Hg11H11IN4S [P-1] / ML-r2SCAN+rVV10 shifted to the HSE06 gap / direct-transition absorption onset at α = 10 × 10⁴ cm⁻¹: 2.52 eV
AlCu4P10 [R3m] / ML-DFT (r2SCAN) / unscreened Drude ħω_p: 2.26 eV